A fitted model's guesses for known or invented materials (not simulated directly):

Calculations on a (103) slab of sodium azanide (NaNH2) (space group Fddd) with ML-r²SCAN yield an ionization potential of 4.24 eV.
Calculations on a (100)-oriented MgZn3Pb2F12 surface (space group Pnma) with ML-r²SCAN yield an ionization potential of 7.33 eV.
With ML-r²SCAN, we obtain for a (100)-oriented CdMg2Se3 surface (space group Cmc21) an ionization potential of 6.59 eV.
Calculations on a (001) slab of lithium trivanadate (LiV3O8) (space group P21/m) with ML-r²SCAN yield an ionization potential of 8.33 eV.
With ML-r2SCAN+rVV10, we obtain for a (001)-oriented Ca2AlO3Br surface (space group P4/nmm) an ionization potential of 7.14 eV.
Calculations on the (121) surface of YScO3 (space group Pnma) with ML-r2SCAN+rVV10 yield an ionization potential of 6.43 eV.
Calculations on a (001)-oriented C11H14OS surface (space group P-1) with ML-r2SCAN+rVV10 yield an ionization potential of 4.66 eV.
Calculations on a (010)-oriented CuGeAsTe surface (space group Pca21) with ML-r²SCAN yield an ionization potential of 4.61 eV.
With ML-r²SCAN, we obtain for the (110) surface of ZnFeSi2O6 (space group C2/c) an ionization potential of 4.79 eV.
Calculations on a (100)-oriented Ag5GaSe4 surface (space group P-42m) with ML-r²SCAN yield an ionization potential of 5.42 eV.
Calculations on a (001)-oriented Ba2TaSbAs2 surface (space group Pnma) with ML-r2SCAN+rVV10 yield an ionization potential of 2.87 eV.
With ML-r2SCAN+rVV10, we obtain for the (0001) surface of KMg2NI2 (space group P-3m1) an ionization potential of 4.46 eV.